Estimates for ideal, clean interfaces

According to ML-predicted r²SCAN+rVV10, Fm-3m LaSe(100) on Pm-3m ScPd3(100) has a work of separation of 2.46 J/m^2.
At the ML-predicted r²SCAN+rVV10 level, the NbC(100)/BeSe(100) interface (remark: this method failed a lab check: work of separation) shows a work of separation of 1.19 J/m^2.
According to ML-predicted r²SCAN+rVV10, R3m GeTe(11-20) on Pa-3 PtAs2(110) has a work of separation of 1.32 J/m^2.
At the ML-predicted r²SCAN+rVV10 level, the Ti2GaN(0001)/hexagonal Co(0001) interface shows a work of separation of 5.34 J/m^2.
According to ML-predicted r²SCAN+rVV10, the CuGaS2(101)/ZnSe(110) interface has a work of separation of 0.64 J/m^2.
According to ML-predicted r²SCAN+rVV10, the Cs(111)/Li3P(0001) interface (remark: this method failed a lab check: work of separation) has a work of separation of 0.27 J/m^2.
At the ML-predicted r²SCAN+rVV10 level, the Ti2AlC(0001)/Ge(100) interface (remark: this method failed a lab check: work of separation) shows a work of separation of 3.25 J/m^2.
At the ML-predicted r²SCAN+rVV10 level, the NbAs2(20-1)/TaB(010) interface shows a work of separation of 3.84 J/m^2.
At the ML-predicted r²SCAN+rVV10 level, the PtSi(100)/Rh(111) interface shows a work of separation of 4.07 J/m^2.
At the ML-predicted r²SCAN+rVV10 level, the SrTl(111)/Ba3V2O8(0001) interface (remark: this method failed a lab check: work of separation) shows a work of separation of 1.18 J/m^2.
At the ML-predicted r²SCAN+rVV10 level, La(001) deposited on MoC(10−11) (remark: this method has passed no lab check, and failed one on pairs that react) shows a work of separation of 3.08 J/m^2.
According to ML-predicted r²SCAN+rVV10, Fd-3m LiZn(111) on Pnma IrSi(011) has a work of separation of 2.31 J/m^2.
At the ML-predicted r²SCAN+rVV10 level, Pnma Ru4Si3(001) on R-3c LaCuO3(11-20) shows a work of separation of 3.6 J/m^2.
At the ML-predicted r²SCAN+rVV10 level, the Pa(101)/Li(110) interface shows a work of separation of 2.14 J/m^2.
According to ML-predicted r²SCAN+rVV10, the Ru(10-10)/RbHoS2(0001) interface (remark: this method failed a lab check: work of separation) has a work of separation of 0.47 J/m^2.
At the ML-predicted r²SCAN+rVV10 level, P42/nmc HfO2(100) on Pm-3m ScF3(110) shows a work of separation of 1.47 J/m^2.
According to ML-predicted r²SCAN+rVV10, Pm-3m ZrRu(100) on Pmn21 WTe2(001) has a work of separation of 1.84 J/m^2.
At the ML-predicted r²SCAN+rVV10 level, the Ti2GaC(0001)/rhombohedral Al2O3(0001) interface (remark: this method failed a lab check: work of separation) shows a work of separation of 2.01 J/m^2.
According to ML-predicted r²SCAN+rVV10, C2/m Nb6C5(11-1) on P63/mmc Be(10-11) has a work of separation of 3.2 J/m^2.
At the ML-predicted r²SCAN+rVV10 level, the Ag(110)/SrNb4O6(001) interface shows a work of separation of 1.26 J/m^2.
At the ML-predicted r²SCAN+rVV10 level, the Ho(10-11)/YSi(111) interface shows a work of separation of 2.16 J/m^2.
At the ML-predicted r²SCAN+rVV10 level, the PbTe(100)/KH(100) interface shows a work of separation of 0.35 J/m^2.
At the ML-predicted r²SCAN+rVV10 level, the CaZrO3(010)/Sr3Ti2O7(001) interface shows a work of separation of 2.53 J/m^2.
At the ML-predicted r²SCAN+rVV10 level, I-42d MgSiAs2(110) on Fddd InOF(100) shows a work of separation of 2.46 J/m^2.
According to ML-predicted r²SCAN+rVV10, the LiPb(11-20)/tetragonal MoO2(101) interface has a work of separation of 1.87 J/m^2.
According to ML-predicted r²SCAN+rVV10, the Pd4S(110)/TlCl(100) interface (remark: this method failed a lab check: work of separation) has a work of separation of 1.08 J/m^2.
At the ML-predicted r²SCAN+rVV10 level, the Mo(110)/BaSrTi2O6(100) [perovskite (110)] interface (remark: this method failed a lab check: work of separation) shows a work of separation of 1.92 J/m^2.
According to ML-predicted r²SCAN+rVV10, the Bi2O2S(021)/CdO(100) interface has a work of separation of 0.58 J/m^2.
At the ML-predicted r²SCAN+rVV10 level, Pm-3m NdHg(111) on P4/mmm CuAu(110) shows a work of separation of 2.32 J/m^2.
According to ML-predicted r²SCAN+rVV10, Pa-3 PtAs2(110) on Pm-3m BaZrO3(110) has a work of separation of 1.27 J/m^2.
According to ML-predicted r²SCAN+rVV10, the Ti2O(10-10)/VN(100) interface has a work of separation of 4.71 J/m^2.
According to ML-predicted r²SCAN+rVV10, the Zr3AlN(021)/Nb3B2(100) interface has a work of separation of 4.32 J/m^2.